Q: What does ML-DFT-r2SCAN give for Rb₄LiGeO₃(NH)(NH₂) in P-1, No. 2?
A: The ion-clamped dielectric constant (r²SCAN) is 2.79.

Q: What does ML-DFT-r2SCAN give for Na₂Pb₃PuSe₆ in C2/m, No. 12?
A: The ion-clamped dielectric constant (r²SCAN) is 9.9.